Values estimated by a neural network for known or invented materials.

Compound, Space group, System, Method, Remark, Trap level E_t − E_v (0/+1) [eV]
monoclinic La2CaTiO6, "P2_1/c, monoclinic", O vacancy defect, ML-DD-RSH-CAM, further charges may be stable, 5.02
orthorhombic BaYCuO3, "Cmcm, orthorhombic", Cl incorporated on the O sublattice, ML-HSE, further charges may be stable, 2.80
orthorhombic HgZnSe2, "Pna2_1, orthorhombic", Co incorporated on the Zn sublattice, ML-HSE, further charges may be stable, 0.01
hexagonal InP, "P6_3mc, hexagonal", Se incorporated on the P sublattice, ML-HSE, further charges may be stable, 1.48
trigonal BaMg2Sb2, "P-3m1, trigonal", Al incorporated on the Mg sublattice, ML-r2SCAN+rVV10 with HSE06 band edges, further charges may be stable, 1.35
trigonal Cu2InGaO4, "P-3m1, trigonal", Sn incorporated on the In sublattice, ML-r2SCAN with HSE06 band edges, further charges may be stable, 1.79
tetragonal MgZnSi2P4, "I-4, tetragonal", P vacancy defect, ML-HSE, further charges may be stable, 1.02
HfS3, Cmcm, As on S's site, ML-DD-RSH-CAM, further charges may be stable, 0.98
Ba3(BO3)P, P63/mmc, S on P's site, ML-r2SCAN with HSE06 band edges, further charges may be stable, 2.20
monoclinic RbAgMoS4, "Cc, monoclinic", S self-interstitial, ML-r2SCAN with HSE06 band edges, further charges may be stable, 0.27
monoclinic In2Ni3PdSe2S4, "Cc, monoclinic", S self-interstitial, ML-r2SCAN with HSE06 band edges, further charges may be stable, 0.48
Sc4Al2O9, P21/c, O vacancy, ML-r2SCAN with HSE06 band edges, further charges may be stable, 4.47
YF3, P63/m, Zr on Y's site, ML-HSE, further charges may be stable, 7.75
orthorhombic Li2MgZrO4, "Imm2, orthorhombic", Mg antisite on the Zr site, ML-HSE, further charges may be stable, 0.71
Ca2SnSiAs4, I-4, Si on Ca's site, ML-DD-RSH-CAM, further charges may be stable, 0.59
trigonal HgMgTe2, "P3m1, trigonal", Te antisite on the Hg site, ML-HSE, further charges may be stable, 0.36